Surrogate-model predictions

surrogate HSE06 predicts that hafnium incorporated on the magnesium sublattice neighboring a vacant oxygen site in MgO (remark: shallow levels aren't counted) has an E(4+/3+) - E$_{VBM}$ of 1.61 eV.
ML-estimated HSE06 gives Lu on Si's site next to interstitial vanadium (V, which isn't a vacancy) in zinc-blende SiGe [F-43m] (an ordered alloy) (remark: shallow levels aren't counted) an E(+/0) - E$_{VBM}$ of 0.56 eV.
ML-HSE06 predicts that rhenium incorporated on the gallium sublattice neighboring a vacant gallium site in monoclinic InGaZnO$_4$ [P2/m] (an ordered alloy) (remark: shallow levels aren't counted) has an E(0/-) - E$_{VBM}$ of 2.81 eV.
ML-HSE06 predicts that lanthanum incorporated on the silicon sublattice neighboring a vacant nitrogen site in beta-Si$_3$N$_4$ (remark: shallow levels aren't counted) has an E(0/-) - E$_{VBM}$ of 3.46 eV.
ML-HSE06 gives Sn on Al's site next to W on Al's site in wurtzite AlN [P63mc] (remark: shallow levels aren't counted) an E(3+/2+) - E$_{VBM}$ of 1.91 eV.
ML-predicted HSE06 predicts that silver incorporated on the lanthanum sublattice neighboring tungsten incorporated on the lanthanum sublattice in rhombohedral LaAlO$_3$ (remark: shallow levels aren't counted) has an E(2-/3-) - E$_{VBM}$ of 5 eV.
ML-estimated HSE06 gives beryllium incorporated on the tungsten sublattice neighboring molybdenum incorporated on the tungsten sublattice in 2H-WS$_2$ [P6$_3$/mmc] (remark: shallow levels aren't counted) an E(0/-) - E$_{VBM}$ of 0.27 eV.
ML-predicted HSE06 predicts that lutetium incorporated on the zinc sublattice neighboring nickel incorporated on the zinc sublattice in ZnSe (remark: shallow levels aren't counted) has an E(+/0) - E$_{VBM}$ of 1.51 eV.
ML-estimated HSE06 gives C on B's site next to In on B's site in BN [F-43m] (remark: shallow levels aren't counted) an E(+/-) - E$_{VBM}$ of 4.83 eV.
surrogate HSE06 gives Au on Si's site next to F on Si's site in diamond cubic Si [Fd-3m] (remark: shallow levels aren't counted) an E(0/-) - E$_{VBM}$ of 0.9 eV.
estimated HSE06 gives interstitial beryllium neighboring the oxygen self-interstitial in monoclinic ZrO$_2$ (remark: shallow levels aren't counted) an E(0/2-) - E$_{VBM}$ of 4.82 eV.
ML-HSE06 predicts that substitutional sulfur neighboring substitutional tellurium in Ge (remark: shallow levels aren't counted) has an E(2+/0) - E$_{VBM}$ of 0.65 eV.
surrogate HSE06 predicts that zinc incorporated on the germanium sublattice neighboring a vacant germanium site in alpha-quartz GeO$_2$ (remark: shallow levels aren't counted) has an E(0/-) - E$_{VBM}$ of 2.51 eV.
estimated HSE06 predicts that hafnium incorporated on the silicon sublattice neighboring manganese incorporated on the silicon sublattice in zircon (ZrSiO$_4$) (remark: shallow levels aren't counted) has an E(0/-) - E$_{VBM}$ of 2.95 eV.
surrogate HSE06 gives a vacant silicon site neighboring interstitial sodium in low quartz (SiO$_2$) (remark: shallow levels aren't counted) an E(-/2-) - E$_{VBM}$ of 4.41 eV.
ML-estimated HSE06 predicts that boron incorporated on the gallium sublattice neighboring molybdenum incorporated on the gallium sublattice in monoclinic Ga$_2$O$_3$ (remark: shallow levels aren't counted) has an E(3+/2+) - E$_{VBM}$ of 1.48 eV.
ML-predicted HSE06 gives interstitial chromium neighboring interstitial sodium in rutile TiO$_2$ [P4$_2$/mnm] (remark: shallow levels aren't counted) an E(2+/+) - E$_{VBM}$ of 2.98 eV.
estimated HSE06 predicts that In on Si's site next to P on N's site in Si2N2O [Cmc21] (remark: shallow levels aren't counted) has an E(0/-) - E$_{VBM}$ of 2.28 eV.
ML-predicted HSE06 gives indium incorporated on the copper sublattice neighboring interstitial hydrogen in cubic Cu$_2$O [Pn$\bar{3}$m] (remark: shallow levels aren't counted) an E(+/0) - E$_{VBM}$ of 0.91 eV.
surrogate HSE06 predicts that scandium incorporated on the aluminum sublattice neighboring the arsenic self-interstitial in AlAs (remark: shallow levels aren't counted) has an E(3+/2+) - E$_{VBM}$ of 0.06 eV.
ML-estimated HSE06 predicts that tin incorporated on the carbon sublattice neighboring vanadium incorporated on the silicon sublattice in 4H-SiC (remark: shallow levels aren't counted) has an E(+/0) - E$_{VBM}$ of 1.43 eV.
ML-HSE06 gives phosphorus incorporated on the oxygen sublattice neighboring interstitial cobalt in cassiterite (SnO$_2$) (remark: shallow levels aren't counted) an E(5+/3+) - E$_{VBM}$ of 0.81 eV.
surrogate HSE06 gives tin incorporated on the aluminum sublattice neighboring interstitial lithium in theta-Al$_2$O$_3$ (remark: shallow levels aren't counted) an E(2+/0) - E$_{VBM}$ of 4.38 eV.
ML-estimated HSE06 gives selenium incorporated on the oxygen sublattice neighboring tin incorporated on the indium sublattice in bixbyite In$_2$O$_3$ [Ia$\bar{3}$] (remark: shallow levels aren't counted) an E(5+/3+) - E$_{VBM}$ of 0.4 eV.